Output of a DFT surrogate for known or invented materials (not calculations)

When BaMg₂As₂ in Pbam is calculated with ML-r2SCAN + spin-orbit coupling, the valence spin splitting coefficient α is 0.0000 eV Å. When Fr₄CsRb₃Ag₄P₄ in P2₁ is calculated with ML-r2SCAN + spin-orbit coupling, the valence spin splitting coefficient α is 0.0986 eV Å. When Zn₂Si₂As₃Sb in C2 is calculated with ML-r2SCAN + spin-orbit coupling, the valence spin splitting coefficient α is 0.3180 eV Å. When Rb₂Cs₃AgP₂ in P6₃/mmc is calculated with ML-r2SCAN + spin-orbit coupling, the valence spin splitting coefficient α is 0.0000 eV Å. When K₂TiSe₄ in P2₁/c is calculated with ML-r2SCAN + spin-orbit coupling, the valence spin splitting coefficient α is 0.0000 eV Å. When K₅MnO₆ in C2/m is calculated with ML-r2SCAN + spin-orbit coupling, the valence spin splitting coefficient α is 0.0000 eV Å. When Sr₃Sb₂As₄ in P2₁/c is calculated with ML-r2SCAN + spin-orbit coupling, the valence spin splitting coefficient α is 0.0000 eV Å. We ran ML-r2SCAN + spin-orbit coupling on Dy₁₄MgZrSe₆S₁₈ in C2 and found that its valence spin splitting coefficient α is 0.0790 eV Å. When Na₂NiH₆ in Fm-3m is calculated with ML-r2SCAN + spin-orbit coupling, the valence spin splitting coefficient α is 0.0000 eV Å. When CsTlGeSe₂ in C2/m is calculated with ML-r2SCAN + spin-orbit coupling, the valence spin splitting coefficient α is 0.0000 eV Å. We ran ML-r2SCAN + spin-orbit coupling on Sr2MgCl6 in Pmmn and found that its valence spin splitting coefficient α is 0.0000 eV Å. We ran ML-r2SCAN + spin-orbit coupling on K₁₂V₇Bi₄PO₃₂ in P4/nmm and found that its valence spin splitting coefficient α is 0.0000 eV Å. When Ba3SbBr3 in P21/m is calculated with ML-r2SCAN + spin-orbit coupling, the valence spin splitting coefficient α is 0.0000 eV Å. When K₅ReS₆ in Cmce is calculated with ML-r2SCAN + spin-orbit coupling, the valence spin splitting coefficient α is 0.0000 eV Å. When Cs₂Hg₃Ge₂S₈ in P-1 is calculated with ML-r2SCAN + spin-orbit coupling, the valence spin splitting coefficient α is 0.0000 eV Å. When TlNiO(PO₄) in C2/c is calculated with ML-r2SCAN + spin-orbit coupling, the valence spin splitting coefficient α is 0.0000 eV Å. We ran ML-r2SCAN + spin-orbit coupling on C₂H₈AuBrN₄S₂ in C2/c and found that its valence spin splitting coefficient α is 0.0000 eV Å. When BiTe₂Br₄ in P-1 is calculated with ML-r2SCAN + spin-orbit coupling, the valence spin splitting coefficient α is 0.0000 eV Å. When NaNpN₂ in I4₁/amd is calculated with ML-r2SCAN + spin-orbit coupling, the valence spin splitting coefficient α is 0.0000 eV Å. We ran ML-r2SCAN + spin-orbit coupling on C8H5FeIO2S in P21/m and found that its valence spin splitting coefficient α is 0.0000 eV Å. When C22H30N4O6 in P-1 is calculated with ML-r2SCAN + spin-orbit coupling, the valence spin splitting coefficient α is 0.0000 eV Å. When NaMoNbO₆ in P-31c is calculated with ML-r2SCAN + spin-orbit coupling, the valence spin splitting coefficient α is 0.0000 eV Å. When Ca₂InNbO₆ in P2/c is calculated with ML-r2SCAN + spin-orbit coupling, the valence spin splitting coefficient α is 0.0000 eV Å. When K₃Rb₂SrHS₄ in R-3m is calculated with ML-r2SCAN + spin-orbit coupling, the valence spin splitting coefficient α is 0.0000 eV Å. We ran ML-r2SCAN + spin-orbit coupling on LiGaSn₂O₆ in C2/c and found that its valence spin splitting coefficient α is 0.0000 eV Å. We ran ML-r2SCAN + spin-orbit coupling on Sr12Nb2V8O37 in P1 and found that its valence spin splitting coefficient α is 0.0410 eV Å. When K₄CdAg₄HgAt₁₂ in P2₁ is calculated with ML-r2SCAN + spin-orbit coupling, the valence spin splitting coefficient α is 0.2471 eV Å. We ran ML-r2SCAN + spin-orbit coupling on Nb₂LiOsSn₂ in Pm and found that its valence spin splitting coefficient α is 0.1424 eV Å. When C₁₄H₁₈N₄Se₄S₂ in P-1 is calculated with ML-r2SCAN + spin-orbit coupling, the valence spin splitting coefficient α is 0.0000 eV Å. When Sr8La4AlGa3Te20 in P-1 is calculated with ML-r2SCAN + spin-orbit coupling, the valence spin splitting coefficient α is 0.0000 eV Å. We ran ML-r2SCAN + spin-orbit coupling on CuSnO3 in P-1 and found that its valence spin splitting coefficient α is 0.0000 eV Å. When CsRbGeSeS₂ in C2/m is calculated with ML-r2SCAN + spin-orbit coupling, the valence spin splitting coefficient α is 0.0000 eV Å.